Task: estimate the ML-r2SCAN+rVV10 result for NbHTe2 (space group No. 20) (temperature: 300 K).
Answer: Cv-weighted anharmonic phonon linewidth as % of frequency 0.76

Q: What does ML-r2SCAN give for Fe7Mo3B10 (space group No. 56)?
A: The abs((N_↑ − N_↓)/(N_↑ + N_↓)) at EF is 4.8 %.